Estimates from a network trained on simulations for real and hypothetical materials (not first-principles results):

| compound | space group | functional | polaron-renormalized hole effective mass [m_e] |
|---|---|---|---|
| Cd4Ag8GeSi3S16 | I-4m2 | ML-r²SCAN | 1.5 |
| ScCa2NO2 | Cm | ML-r²SCAN | 3.1 |
| Al4P2W3O15 | P-1 | ML-r²SCAN | 11 |
| CuSnO3 | P21/m | ML-r2SCAN+rVV10 and r2SCAN | 7 |
| K6Ga7Te9S | Immm | ML-r2SCAN+rVV10 and r2SCAN | 1.9 |
| Li2CN2 | I4/mmm | ML-r²SCAN | 5 |
| Gd2O2Se | I4/mmm | ML-r²SCAN | 1.5 |
| ZnBaSb | C2/m | ML-r2SCAN+rVV10 and r2SCAN | 0.4 |
| Ag2TeSe2Po | Cc | ML-r2SCAN+rVV10 and r2SCAN | 0.6 |
| RhI | C2/m | ML-r2SCAN+rVV10 and r2SCAN | 1.9 |
| SnBeAsP | Cc | ML-r2SCAN+rVV10 and r2SCAN | 0.26 |
| VTl3SiO6 | P4_2/mbc | ML-r²SCAN | 3.1 |